Al0.5Lu0.5O1.07N0.12 on GaN by ML-r2SCAN with hybrid band edges (remark: a learned potential made the glass; this method failed a lab check) => conduction band offset (Al0.5Lu0.5O1.07N0.12 relative to GaN) 1.64 eV